# Learned estimates of DFT results for known or invented materials (not simulated directly)

Within ML-r2SCAN, ReSiO4 in C2/m is found to have a cohesive energy of 6.20 eV/atom.

BiMn2PtO8 in Cmmm was studied in ML-r2SCAN, where its cohesive energy equals 4.45 eV/atom.